# Estimates from a network trained on simulations for materials that may not exist (not simulated directly)

Task: estimate the ML-DFT-r2SCAN result for the (101) surface of Sc2SF4 (P42/n).
Answer: ionization potential 6.83 eV